Surrogate-model predictions

formula	functional	remark	work of separation [J/m²]
TiGa3(112) [I4/mmm]/GdVO4(110) [I41/amd] junction	estimated r²SCAN+rVV10	this method failed a lab check: work of separation	0.96
Nb3Sn(111) [Pm-3n]/Cu2GeTe3(101) [Imm2] junction	estimated r²SCAN+rVV10	-	3.1
Hf5Te4(110) [I4/m]/ZrRh3(100) [Pm-3m] junction	estimated r²SCAN+rVV10	-	2.69
TaN(11-20) [P-6m2]/ZnWO4(010) [P2/c] junction	estimated r²SCAN+rVV10	this method failed a lab check: work of separation	2.38
Os(0001) [P63/mmc]/HfC(100) [Fm-3m] junction	estimated r²SCAN+rVV10	-	3.56
P63/mmc PtSn(10-10) on Pnma Sr2Sn(100)	estimated r²SCAN+rVV10	this method failed a lab check: work of separation	1.65
Ag(111)–HfGeO4(112) interface	estimated r²SCAN+rVV10	this method failed a lab check: a work of adhesion's change between two substrates	1.13
Cr3C2(001) [Pnma]/PdGe(011) [Pnma] junction	estimated r²SCAN+rVV10	-	2.8